{"formula": "YScIrO6", "sg": "#38", "xc": "ML-r2SCAN+U", "K0 [GPa]": 159}
{"formula": "F-43m BeSe(110) on Fm-3m SrSe(100)", "xc": "ML-r2SCAN+rVV10 with HSE06 band edges", "Ev(BeSe) - Ev(SrSe) [eV]": -0.72}
{"formula": "LaFe4B4", "sg": "P42/n", "case": "neutral B vacancy, B-rich", "xc": "ML-r²SCAN", "energy of formation [eV]": 2.11}
{"formula": "LaP2 (lanthanum diphosphide)", "sg": "#9", "xc": "ML-r²SCAN", "K0 [GPa]": 71}
{"formula": "Ca5Si2Sb", "sg": "#140", "xc": "ML-r²SCAN", "shear modulus of elasticity [GPa]": 33.8}
{"formula": "Fr2Cs8ZrAs14O5", "sg": "#31", "xc": "ML-r2SCAN+rVV10", "shear modulus of elasticity [GPa]": 5.8}
{"formula": "CaVMnP2", "sg": "#119", "xc": "ML-r²SCAN", "plasma frequency [eV]": 2.36}
{"formula": "rhombohedral NiTiO3 (0001)/hexagonal MoS2 (0001) junction", "xc": "ML-r2SCAN+rVV10 with HSE06 band edges", "Ev(NiTiO3) - Ev(MoS2) [eV]": -0.48}
{"formula": "Na5Si2B(101) surface", "sg": "#140", "xc": "ML-r²SCAN", "surface formation energy [J/m^2]": 0.37}
{"formula": "NiRh(104) surface", "sg": "#62", "xc": "ML-r²SCAN", "WF [eV]": 4.93}
{"formula": "CdAl4As4Se", "sg": "#160", "case": "neutral Cd monovacancy, Cd-rich", "xc": "ML-r²SCAN", "energy of formation [eV]": 2.57}
{"formula": "Ta2Cr6O(001) surface", "sg": "#139", "xc": "ML-r²SCAN", "WF [eV]": 4.01}
{"formula": "MoO3", "sg": "Pnma", "case": "at 300 K", "xc": "ML-r²SCAN", "isotope-pure lattice thermal conductivity (LTC) [W/(m·K)]": 7.8}
{"formula": "UPSe2O2F3", "sg": "#52", "case": "at 300 K", "xc": "ML-r2SCAN+rVV10", "isotope-pure lattice thermal conductivity (LTC) [W/(m·K)]": 1.38}
{"formula": "hexagonal MoTe2 (0001) covered by cubic Ta (110)", "xc": "ML-r2SCAN+rVV10", "remark": "this method failed a lab check", "work of separation per unit area [J/m^2]": 1.52}
{"formula": "Ir3Ge4(211) surface", "sg": "#62", "xc": "ML-r²SCAN", "WF [eV]": 4.74}